| Compound | Symmetry | System | Functional | Remark | Result |
|---|---|---|---|---|---|
| C<sub>6</sub>H<sub>10</sub>N<sub>8</sub>O<sub>8</sub>Be<sub>3</sub> | P2<sub>1</sub>/c | - | ML-r²SCAN+rVV10 | - | electron effective mass 11.3 m_e |
| amorphous Ta81Sr19 oxide | - | - | ML-DFT-r2SCAN | a learned potential made the glass | static relative permittivity 17.5 |
| amorphous As24Ga7Se69 | - | - | ML-r²SCAN+D3 | a learned potential made the glass | E<sub>form</sub> -0.08 eV per atom |
| Na2ZnPbSn4 | Cc | (010) surface, from the bulk band edges | ML-DFT-r2SCAN | - | ionization potential 3.85 eV |
| Pr5C2F9 | P-1 | - | ML-r²SCAN+rVV10 | - | electron effective mass 2.68 m_e |
| AlLiO<sub>2</sub> | R-3m | - | ML-DFT-r2SCAN | - | high-frequency dielectric constant ε<sub>∞</sub> 2.89 |
| In<sub>2</sub>Pd<sub>3</sub>(20-21) surface | P-3m1 | - | ML-DFT-r2SCAN | - | surface energy per unit area 1.17 J m⁻² |
| AlP/Al0.6875Ga0.3125P on GaAs0.375P0.625(001) | - | - | ML-HSE06 + SOC | this method failed a lab check | ΔE<sub>c</sub> (Al<sub>0.6875</sub>Ga<sub>0.3125</sub>P relative to AlP) 0.18 eV |
| In2SSe | P-6m2 | at 300 K | ML-r²SCAN+rVV10 | - | isotope-pure lattice thermal conductivity (LTC) 9.4 W/mK |
| amorphous Si68B27Zr5 oxynitride with 10% N | - | - | ML-DFT-r2SCAN | a learned potential made the glass | static relative permittivity 4.40 |
| monolayer ZrNCl on Nb(110) | - | - | ML-r²SCAN+rVV10 with HSE06 band edges | this method failed a lab check | Φ<sub>Bn</sub> -0.15 eV |
| Cr<sub>23</sub>N<sub>48</sub>Tc | C222 | - | ML-DFT-r2SCAN | - | estimated band gap E<sub>g</sub> 0.00 eV |
| IrLa<sub>2</sub>Pt<sub>3</sub>Sn<sub>4</sub>(111) surface | P-4m2 | - | ML-DFT-r2SCAN | - | vacuum work function 3.98 eV |
| Pt(001) on SiO2(100) (rutile structure) | - | - | ML-r²SCAN+rVV10 | this method failed a lab check | interfacial work of separation 0.41 J m⁻² |
| CaH<sub>20</sub>C<sub>9</sub>N<sub>18</sub>O<sub>17</sub> | P-1 | - | ML-DFT-HSE06 | - | high-frequency dielectric constant ε<sub>∞</sub> 2.65 |
| As<sub>2</sub>Ba<sub>2</sub>MnO<sub>2</sub>Zn<sub>2</sub>(101) surface | I4/mmm | - | ML-DFT-r2SCAN | - | vacuum work function 2.60 eV |